Formula; Theory; Remark; Result
strontium stannate/Sr0.5Pb0.5ZrO3 heterojunction grown on LaScO3(001); an ML model of a dielectric-dependent hybrid + spin-orbit coupling; this method failed a lab check; conduction-band edge of Sr0.5Pb0.5ZrO3 above that of SrSnO3 1.5 eV
CaZr0.75Ti0.25O3/BiGa0.25Sc0.75O3 heterojunction grown on SrTiO3(001); an ML model of a dielectric-dependent hybrid + spin-orbit coupling; this method failed a lab check; conduction-band edge of BiGa0.25Sc0.75O3 above that of CaZr0.75Ti0.25O3 -0.3 eV
β-Al1.25In0.5Ga0.25O3/β-In0.25Ga1.75O3 on β-Al0.25Ga1.75O3(010); an ML model of a dielectric-dependent hybrid + spin-orbit coupling; this method failed a lab check; conduction-band edge of β-In0.25Ga1.75O3 above that of β-Al1.25In0.5Ga0.25O3 -0.6 eV
LaAl0.75Sc0.25O3/SrTi0.25Ge0.75O3 heterojunction grown on BaTiO3(001); an ML model of a dielectric-dependent hybrid + spin-orbit coupling; this method failed a lab check; conduction-band edge of SrTi0.25Ge0.75O3 above that of LaAl0.75Sc0.25O3 -1.9 eV
PbTi0.25Ge0.75O3/calcium metagermanate heterojunction grown on BaHf0.25Ti0.75O3(001); an ML model of a dielectric-dependent hybrid + spin-orbit coupling; this method failed a lab check; conduction-band edge of CaGeO3 above that of PbTi0.25Ge0.75O3 -0.3 eV
Ca0.5Pb0.5SnO3/Ba0.5Pb0.5Zr0.5Sn0.5O3 on La0.5Y0.5Al0.5Lu0.5O3(001); an ML model of a dielectric-dependent hybrid + spin-orbit coupling; this method failed a lab check; conduction-band edge of Ba0.5Pb0.5Zr0.5Sn0.5O3 above that of Ca0.5Pb0.5SnO3 0.5 eV
bismuth scandate/strontium titanate heterojunction grown on GdFeO3(001); an ML model of a dielectric-dependent hybrid + spin-orbit coupling; this method failed a lab check; conduction-band edge of SrTiO3 above that of BiScO3 -0.7 eV
Ba0.5Sr0.5ZrO3/KTa0.5Nb0.5O3 heterojunction grown on BaSnO3(001); an ML model of a dielectric-dependent hybrid + spin-orbit coupling; this method failed a lab check; conduction-band edge of KTa0.5Nb0.5O3 above that of Ba0.5Sr0.5ZrO3 -1.9 eV
Ca0.5Pb0.5Hf0.25Sn0.75O3/PbTiO3 on SrTiO3(001); an ML model of a dielectric-dependent hybrid + spin-orbit coupling; this method failed a lab check; conduction-band edge of PbTiO3 above that of Ca0.5Pb0.5Hf0.25Sn0.75O3 -1.6 eV
β-(Lu0.25Sc0.75)2O3/β-Al1.25In0.25Ga0.5O3 heterojunction grown on β-AlIn0.25Ga0.75O3(001); an ML model of a dielectric-dependent hybrid + spin-orbit coupling; this method failed a lab check; conduction-band edge of β-Al1.25In0.25Ga0.5O3 above that of β-Lu0.5Sc1.5O3 -0.9 eV
LaGa0.25Sc0.75O3/K0.5Na0.5TaO3 heterojunction grown on KNbO3(001); an ML model of a dielectric-dependent hybrid + spin-orbit coupling; this method failed a lab check; conduction-band edge of K0.5Na0.5TaO3 above that of LaGa0.25Sc0.75O3 -2.7 eV
β-Al0.75In0.5Ga0.75O3/β-(Al0.75Ga0.25)2O3 heterojunction grown on β-Ga2O3(010); an ML model of a dielectric-dependent hybrid + spin-orbit coupling; this method failed a lab check; conduction-band edge of β-Al1.5Ga0.5O3 above that of β-Al0.75In0.5Ga0.75O3 1.5 eV
β-Al1.5In0.25Ga0.25O3/β-Al0.75In0.25GaO3 heterojunction grown on β-Al0.75Sc0.5Ga0.75O3(−201); an ML model of a dielectric-dependent hybrid + spin-orbit coupling; this method failed a lab check; conduction-band edge of β-Al0.75In0.25GaO3 above that of β-Al1.5In0.25Ga0.25O3 -0.5 eV
lanthanum indate/strontium zirconate heterojunction grown on KTaO3(001); an ML model of a dielectric-dependent hybrid + spin-orbit coupling; this method failed a lab check; conduction-band edge of SrZrO3 above that of LaInO3 0.2 eV
LaGa0.5Y0.5O3/calcium titanate heterojunction grown on SrTiO3(001); an ML model of a dielectric-dependent hybrid + spin-orbit coupling; this method failed a lab check; conduction-band edge of CaTiO3 above that of LaGa0.5Y0.5O3 -3.0 eV
Sr0.5Pb0.5ZrO3/Ba0.5Ca0.5Zr0.25Hf0.75O3 heterojunction grown on KNbO3(001); an ML model of a dielectric-dependent hybrid + spin-orbit coupling; this method failed a lab check; conduction-band edge of Ba0.5Ca0.5Zr0.25Hf0.75O3 above that of Sr0.5Pb0.5ZrO3 0.4 eV
La0.5Bi0.5ScO3/BiGa0.5Lu0.5O3 on KTaO3(001); an ML model of a dielectric-dependent hybrid + spin-orbit coupling; this method failed a lab check; conduction-band edge of BiGa0.5Lu0.5O3 above that of La0.5Bi0.5ScO3 -0.2 eV
β-Al0.75In0.25GaO3/β-AlGaO3 heterojunction grown on β-Al0.5Ga1.5O3(001); an ML model of a dielectric-dependent hybrid + spin-orbit coupling; this method failed a lab check; conduction-band edge of β-AlGaO3 above that of β-Al0.75In0.25GaO3 0.5 eV
PbHfO3/PbHf0.25Ge0.75O3 on SrZr0.75Sn0.25O3(001); an ML model of a dielectric-dependent hybrid + spin-orbit coupling; this method failed a lab check; conduction-band edge of PbHf0.25Ge0.75O3 above that of PbHfO3 -0.6 eV
Ba0.5Ca0.5Sn0.5Ti0.5O3/Ba0.5Sr0.5Zr0.75Hf0.25O3 heterojunction grown on GdScO3(001); an ML model of a dielectric-dependent hybrid + spin-orbit coupling; this method failed a lab check; conduction-band edge of Ba0.5Sr0.5Zr0.75Hf0.25O3 above that of Ba0.5Ca0.5Sn0.5Ti0.5O3 0.5 eV
PbHf0.75Ge0.25O3/KNbO3 on YInO3(001); an ML model of a dielectric-dependent hybrid + spin-orbit coupling; this method failed a lab check; conduction-band edge of KNbO3 above that of PbHf0.75Ge0.25O3 -1.1 eV
SrSn0.75Ti0.25O3/K0.5Na0.5TaO3 heterojunction grown on LaGaO3(001); an ML model of a dielectric-dependent hybrid + spin-orbit coupling; this method failed a lab check; conduction-band edge of K0.5Na0.5TaO3 above that of SrSn0.75Ti0.25O3 -1.3 eV
sodium antimonate/Y0.5Bi0.5Al0.25Sc0.75O3 heterojunction grown on K0.5Na0.5TaO3(001); an ML model of a dielectric-dependent hybrid + spin-orbit coupling; this method failed a lab check; conduction-band edge of Y0.5Bi0.5Al0.25Sc0.75O3 above that of NaSbO3 2.7 eV
β-AlGaO3/β-Al0.75In0.25GaO3 heterojunction grown on β-In0.25Ga1.75O3(001); an ML model of a dielectric-dependent hybrid + spin-orbit coupling; this method failed a lab check; conduction-band edge of β-Al0.75In0.25GaO3 above that of β-AlGaO3 -0.4 eV